According to ML-r2SCAN with HSE06's shift, melt-quenched amorphous Hf34Sb19Te47 (remark: a learned potential made the glass; this method failed a lab check) has a predicted Tauc optical gap of 1.44 eV.